Predictions of a model fitted to DFT for real and hypothetical materials (not first-principles results).

Calculations on the Rh(Ni) alloy at 400 K with ML-r²SCAN yield a grain boundary segregation free energy of -0.20 eV.